Surrogate-model predictions

| compound | case | functional | remark | -3/-4 charge-state transition energy above the VBM [eV] |
|---|---|---|---|---|
| m-HfO2 | nearest-neighbour pair of the Be-on-Hf substitution and Ba substituting for Hf | ML-predicted HSE06 | shallow levels aren't counted | 2.68 |